Task: estimate the ML-r²SCAN+rVV10 with HSE06 band edges result for the point defect Se_W in W2SeS3 (space group No. 156) (Δμ at the growth limit of lowest defect ΔHf) (remark: further charges may be stable).
Answer: E_form at the VBM (q = 0) 3.89 eV

Task: estimate the ML-r²SCAN+rVV10 with HSE06 band edges result for the point defect Sn_Zr in SnZrS3 (space group No. 62) (Δμ at the growth limit of lowest defect ΔHf) (remark: further charges may be stable).
Answer: E_form at the VBM (q = 0) 0.36 eV

Task: estimate the ML-r²SCAN with HSE06 band edges result for the point defect N_O in TiHfO4 (space group No. 2) (Δμ at the growth limit of lowest defect ΔHf) (remark: further charges may be stable).
Answer: E_form at the VBM (q = 0) 2.63 eV

Q: What does ML-r²SCAN+rVV10 with HSE06 band edges give for the point defect Cd_Mg in Cd3MgCa2S6 (space group No. 9) (Δμ at the growth limit of lowest defect ΔHf) (remark: further charges may be stable)?
A: The E_form at the VBM (q = 0) is -0.09 eV.

Q: What does ML-r²SCAN with HSE06 band edges give for the point defect Cu_i in NaPO3 (space group No. 2) (Δμ at the growth limit of lowest defect ΔHf) (remark: further charges may be stable)?
A: The E_form at the VBM (q = 0) is 3.40 eV.

Task: estimate the ML-r²SCAN with HSE06 band edges result for Se on Ir's site in NaIrSe2 (space group P63/mmc) (in the growth that favours it most) (remark: further charges may be stable).
Answer: E_form at the VBM (q = 0) 1.81 eV

Task: estimate the ML-r²SCAN+rVV10 with HSE06 band edges result for the point defect Sn_Sb in AuCa2Sb (space group No. 225) (Δμ at the growth limit of lowest defect ΔHf) (remark: further charges may be stable).
Answer: E_form at the VBM (q = 0) 0.27 eV

Task: estimate the ML-r²SCAN with HSE06 band edges result for the point defect Al_Si in Si (space group No. 63) (Δμ at the growth limit of lowest defect ΔHf) (remark: further charges may be stable).
Answer: E_form at the VBM (q = 0) 1.09 eV

Task: estimate the ML-r²SCAN+rVV10 with HSE06 band edges result for N on S's site in InSbS (space group C2/m) (in the growth that favours it most) (remark: further charges may be stable).
Answer: E_form at the VBM (q = 0) 2.94 eV

Q: What does ML-r²SCAN with HSE06 band edges give for the point defect Se_Hf in HfSe2O8 (space group No. 198) (Δμ at the growth limit of lowest defect ΔHf) (remark: further charges may be stable)?
A: The E_form at the VBM (q = 0) is 0.87 eV.

Q: What does ML-r²SCAN with HSE06 band edges give for the point defect Ni_Zn in Zn4CdSe4S (space group No. 44) (Δμ at the growth limit of lowest defect ΔHf) (remark: further charges may be stable)?
A: The E_form at the VBM (q = 0) is 0.47 eV.

Task: estimate the ML-r²SCAN+rVV10 with HSE06 band edges result for interstitial Se in Cd3Se2Te (space group Cc) (in the growth that favours it most) (remark: further charges may be stable).
Answer: E_form at the VBM (q = 0) 1.83 eV

Task: estimate the ML-r²SCAN with HSE06 band edges result for the point defect V_Zn in BeZnS2N4 (space group No. 82) (Δμ at the growth limit of lowest defect ΔHf) (remark: further charges may be stable).
Answer: E_form at the VBM (q = 0) 3.49 eV

Task: estimate the ML-r²SCAN with HSE06 band edges result for Mg on Na's site in NaVO3 (space group R-3) (in the growth that favours it most) (remark: further charges may be stable).
Answer: E_form at the VBM (q = 0) 0.50 eV

Task: estimate the ML-r²SCAN+rVV10 with HSE06 band edges result for Br on Se's site in Be4Te3Se (space group P-43m) (in the growth that favours it most) (remark: further charges may be stable).
Answer: E_form at the VBM (q = 0) 2.01 eV

Task: estimate the ML-r²SCAN+rVV10 with HSE06 band edges result for the point defect Sb_Te in GaBiTe (space group No. 8) (Δμ at the growth limit of lowest defect ΔHf) (remark: further charges may be stable).
Answer: E_form at the VBM (q = 0) 1.02 eV

Task: estimate the ML-r²SCAN with HSE06 band edges result for the point defect Si_Ti in TiSi4AsP4Pt (space group No. 12) (Δμ at the growth limit of lowest defect ΔHf) (remark: further charges may be stable).
Answer: E_form at the VBM (q = 0) 1.22 eV

Task: estimate the ML-r²SCAN with HSE06 band edges result for La on Ca's site in Ca3BN3 (space group P4/mmm) (in the growth that favours it most) (remark: further charges may be stable).
Answer: E_form at the VBM (q = 0) 0.34 eV

Task: estimate the ML-r²SCAN with HSE06 band edges result for the point defect Mg_Al in AlSiAs (space group No. 160) (Δμ at the growth limit of lowest defect ΔHf) (remark: further charges may be stable).
Answer: E_form at the VBM (q = 0) 1.55 eV

Task: estimate the ML-r²SCAN with HSE06 band edges result for Ta on Ga's site in GaAl3As4 (space group P-43m) (in the growth that favours it most) (remark: further charges may be stable).
Answer: E_form at the VBM (q = 0) 2.48 eV

Task: estimate the ML-r²SCAN with HSE06 band edges result for the point defect Cd_Pb in UPbO4 (space group No. 57) (Δμ at the growth limit of lowest defect ΔHf) (remark: further charges may be stable).
Answer: E_form at the VBM (q = 0) 0.60 eV

Q: What does ML-r²SCAN+rVV10 with HSE06 band edges give for Cu vacancy in Cu2CdGeSSe3 (space group Cm) (in the growth that favours it most) (remark: further charges may be stable)?
A: The E_form at the VBM (q = 0) is 0.73 eV.

Task: estimate the ML-r²SCAN with HSE06 band edges result for interstitial H in La2CuInSe5 (space group Pnma) (in the growth that favours it most) (remark: further charges may be stable).
Answer: E_form at the VBM (q = 0) 2.04 eV